According to an ML model of the study of adsorption in HSE06 (starting from r2SCAN's structures), VZn(001) surface (No. 129) has an energy of oxygen adsorption with the Heyd–Scuseria–Ernzerhof (HSE06) functional of 0.10 eV.
At the ML-RPBE level, Hf10Cd7O3(11-22) surface (No. 193) shows an E_ads of OOH (RPBE) of 1.80 eV.
At the ML-RPBE level, SrTh3OsMn3(11-26) surface (No. 160) shows a DFT (RPBE) adsorption energy for H* of -0.66 eV.
At the ML-r²SCAN level, Mg2SPo(11-20) surface (No. 160) shows a H2O adsorption energy (r2SCAN) of -1.03 eV.
At the ML-RPBE level, Cu2Mo4O13(010) surface (No. 2) shows an E_ads of NH (RPBE) of 1.57 eV.
According to ML-RPBE, the (001) surface of InMoC2 (Immm) has a DFT (RPBE) adsorption energy for N* of 0.83 eV.
According to ML-r²SCAN, Ru3Pd5(001) surface (No. 25) has an energy of sulfur adsorption with the regularized-restored SCAN (r²SCAN) functional of -1.80 eV.
At the ML-r²SCAN level, GeRuO4(021) surface (No. 65) shows a CH3 adsorption energy (r2SCAN) of -0.04 eV.
At the ML-RPBE level, the (201) surface of Sb2TeS5 (P21/m) shows an E_ads of CO (RPBE) of 0.00 eV.
According to ML-r²SCAN, HfO2(10-10) surface (No. 191) has a NH3 adsorption energy (r2SCAN) of -1.14 eV.
According to ML-RPBE, Sc2C(10-14) surface (No. 166) has a DFT (RPBE) adsorption energy for H* of -1.01 eV.
At the ML-r²SCAN level, Ag2SnTe2(132) surface (No. 15) shows an energy of hydrogen adsorption with the regularized-restored SCAN (r²SCAN) functional of 0.91 eV.
According to ML-RPBE, CrFeIr2(001) surface (No. 25) has an E_ads of CH3 (RPBE) of 0.54 eV.
At the ML-RPBE level, L12 Ni3Si(211) surface shows an E_ads of OH (RPBE) of -0.38 eV.
According to ML-RPBE, RuNi4Co2(0001) surface (No. 166) has a DFT (RPBE) adsorption energy for H* of -0.35 eV.
At the ML-r²SCAN level, NaMo3N4(0001) surface (No. 160) shows an energy of hydrogen adsorption with the regularized-restored SCAN (r²SCAN) functional of -0.47 eV.
At the ML model of the study of adsorption in HSE06+D4 (starting from r2SCAN's structures) level, Er2Pd9Ga3(001) surface (No. 139) shows an adsorption energy ΔE_S calculated with HSE06+D4 of -1.82 eV.
According to ML-r²SCAN, K3NaGa2Ru2O10(0001) surface (No. 160) has an energy of sulfur adsorption with the regularized-restored SCAN (r²SCAN) functional of 0.03 eV.
At the ML-RPBE level, CeN(01-12) surface (No. 166) shows a DFT (RPBE) adsorption energy for H* of -0.33 eV.
According to ML-RPBE, the (10-11) surface of Ir3Ru (P63/mmc) has an E_ads of OH (RPBE) of 0.07 eV.
At the ML model of the study of adsorption in HSE06 (starting from r2SCAN's structures) level, the (110) surface of La2Lu2MnC5 (Pmm2) shows an energy of hydrogen adsorption with the Heyd–Scuseria–Ernzerhof (HSE06) functional of -1.13 eV.
According to an ML model of the study of adsorption in HSE06 (starting from r2SCAN's structures), Zr2Te3(10-1) surface (No. 11) has an adsorption energy E_ads of OH calculated with the HSE06 hybrid functional of -0.71 eV.
According to ML-RPBE, Sc2NSe(10-10) surface (No. 194) has an E_ads of CH3 (RPBE) of 0.39 eV.
According to an ML model of the study of adsorption in HSE06 (starting from r2SCAN's structures), the (100) surface of Ni4Al3Ag (P-1) has an energy of nitrogen adsorption with the Heyd–Scuseria–Ernzerhof (HSE06) functional of -0.06 eV.
According to ML-RPBE, the (111) surface of La2Pd3Si (Pmm2) has a DFT (RPBE) adsorption energy for O* of -1.71 eV.
According to ML-r²SCAN, Mn5Rh(010) surface (No. 51) has an energy of fluorine adsorption with the regularized-restored SCAN (r²SCAN) functional of -1.52 eV.
At the ML model of the study of adsorption in HSE06+D4 (starting from r2SCAN's structures) level, Ti2RhCu2(11-20) surface (No. 187) shows a HSE06-D4 adsorption energy of CO of -2.43 eV.
At the ML-r²SCAN level, Co3PtS8(10-11) surface (No. 148) shows an OH adsorption energy (r2SCAN) of 0.34 eV.
According to ML-RPBE, MnNi3Ge2(013) surface (No. 62) has an E_ads of OH (RPBE) of -0.29 eV.
At the ML-RPBE level, Fe4AsS3(12-32) surface (No. 166) shows a DFT (RPBE) adsorption energy for H* of 0.07 eV.
At the ML-RPBE level, Cu2C(101) surface (No. 58) shows a DFT (RPBE) adsorption energy for N* of 1.03 eV.
At the ML-RPBE level, Sr3Pt2Ir3(112) surface (No. 63) shows an E_ads of CO (RPBE) of -2.43 eV.